| Formula | Method | Remark | Work of separation [J m⁻²] |
|---|---|---|---|
| rhombohedral LaAlO3(01-12)/CuGaS2(110), fit 2 | ML-r2SCAN+rVV10 | this method failed a lab check | 1.46 |